Machine-learned estimates follow: all values approximate what the named method would give, and none is a calculation or measurement. Some random noise has been added.

Checked the ML-predicted DFT-r2SCAN segregation energy for one Zr atom in an interstitial position at the junction of amorphous B0.9Hf0.1O1.55 and Si(001) (remark: an idealized interface; a learned potential made the glass) and got -0.8 eV.
What does ML-predicted DFT-r2SCAN give for the dopant segregation energy (positive if the dopant prefers the semiconductor interior to every interface site) of interstitial Zn at the boundary between Si(111) and a film of LaNi3 (remark: an idealized interface)? -1.9 eV.
In the ML-predicted DFT-r2SCAN description of the Pt/Si(001) heterointerface hosting an extra Pt atom between lattice sites (remark: an idealized interface), the dopant segregation energy (best interface site relative to the semiconductor interior, negative if the interface is preferred) is -1.8 eV.
ML-predicted DFT-r2SCAN puts the segregation energy (minimum dopant energy over interface sites minus its energy within the semiconductor) for As on the Si sublattice at the Si(001) face beneath a layer of amorphous AlO1.29N0.14 (remark: an idealized interface; a learned potential made the glass) at about -0.91 eV.
The bulk-to-interface transfer energy (dopant energy at the best interface site minus that in the semiconductor) for N at an interstitial site at the interface that Ge(110) forms with Be (remark: an idealized interface), according to ML-predicted DFT-r2SCAN, is -3.7 eV.
We report the ML-predicted DFT-r2SCAN segregation energy (dopant energy at the best interface site minus that inside the semiconductor) for the Be-on-Si substitution placed at the TiPt3-on-Si(111) interface (remark: an idealized interface) as -1.8 eV.
